{"formula": "La2Ni", "sg": "Pnma", "xc": "ML-DFT (r2SCAN)", "electron-phonon resistivity at 300 K [uOhm cm]": 153}